ML-r²SCAN gives AgMg2GaSe4 (Pm) (at a temperature of 300 K) an isotopically pure κph of 1.39 W/m-K.

ML-r2SCAN+rVV10 gives Cu2InBiO4 (I-4) an average lattice thermal conductivity κL at 300 K without isotope scattering (Boltzmann transport equation, r2SCAN) of 2.05 W/m-K.

ML-r²SCAN gives Hf2GeSiO8 (P-1) an average lattice thermal conductivity κL at 300 K without isotope scattering (Boltzmann transport equation, r2SCAN) of 7.8 W/m-K.

ML-r²SCAN predicts that MgGa2SiAs4 (I-42m) has an average lattice thermal conductivity κL at 300 K without isotope scattering (Boltzmann transport equation, r2SCAN) of 21.7 W/m-K.